Estimates, from a fitted model

Columns: ML-estimated enthalpy of formation from the elements [eV/at.]; ML-estimated Debye temperature θ_D [K]; ML-estimated incompressibility [GPa]; ML-estimated linear thermal expansivity [10⁻⁶/K]; ML-estimated highest phonon frequency [cm⁻¹]
NbPb₃ is 0.04 125 64 17 145
silicon(II) fluoride is -2.71 247 10.8 25 763
Cr(OH)₂ is -1.43 508 57 16 3275
Sm₂ReO₅ is -3.08 397 161 8 745
Rb₂NaYCl₆ [Fm3̄m] is -2.45 208 19.9 32 288
Zr₂N₃ [Pnma] is -1.70 593 221 7.9 728
Ge₄Tl₂Se₉ is -0.37 164 22.7 15 304
Li₃CrN₃ is -0.66 571 65 18 906